Compound	Symmetry	System	Method	Formation energy [eV]
C22H22CuN8O4	P-1	neutral O vacancy, O-rich	ML-DFT-HSE06	2.31
RbVWBr6O2	C2	neutral Br vacancy, Br-rich	ML-r2SCAN+rVV10	1.87
monoclinic NdYB2N4	C2, no. 5	neutral vacancy on the neodymium sublattice (V_Nd), μ_Nd at the Nd-rich limit	ML-DFT-r2SCAN	8.96
rhombohedral MgIrF6	R-3, no. 148	neutral vacancy on the fluorine sublattice (V_F), μ_F at the F-rich limit	ML-DFT-r2SCAN	4.16
rhombohedral TlSbSe2	R-3m, no. 166	neutral vacancy on the selenium sublattice (V_Se), μ_Se at the Se-rich limit	ML-r2SCAN+rVV10	1.83
triclinic Cd3GeO2(PO4)2	P-1, no. 2	neutral vacancy on the germanium sublattice (V_Ge), μ_Ge at the Ge-rich limit	ML-DFT-r2SCAN	9.94
ScSbS3	Pnma	neutral S vacancy, S-rich	ML-r2SCAN+rVV10	2.15
tetragonal Mg3MnSe4	I-42m, no. 121	neutral vacancy on the selenium sublattice (V_Se), μ_Se at the Se-rich limit	ML-r2SCAN+rVV10	4.50
rhombohedral Li2Pt3Ge	R-3m, no. 166	neutral vacancy on the platinum sublattice (V_Pt), μ_Pt at the Pt-rich limit	ML-DFT-r2SCAN	1.72
orthorhombic Zr3Fe4Si4	Immm, no. 71	neutral vacancy on the iron sublattice (V_Fe), μ_Fe at the Fe-rich limit	ML-DFT-r2SCAN	1.30
triclinic Li2As4O7	P-1, no. 2	neutral vacancy on the arsenic sublattice (V_As), μ_As at the As-rich limit	ML-DFT-r2SCAN	3.95
monoclinic PbCoPaO5	P2/m, no. 10	neutral vacancy on the oxygen sublattice (V_O), μ_O at the O-rich limit	ML-r2SCAN+U	2.21
rhombohedral AlGeO3	R-3, no. 148	neutral vacancy on the oxygen sublattice (V_O), μ_O at the O-rich limit	ML-HSE06+D3	4.69
orthorhombic Ta8AlAu3	Pmmm, no. 47	neutral vacancy on the aluminum sublattice (V_Al), μ_Al at the Al-rich limit	ML-DFT-r2SCAN	3.06
trigonal CaZnPdF6	P-31c, no. 163	neutral vacancy on the zinc sublattice (V_Zn), μ_Zn at the Zn-rich limit	ML-DFT-r2SCAN	6.23
Li2Al2SeS3	C2	neutral Se vacancy, Se-rich	ML-DFT-r2SCAN	4.03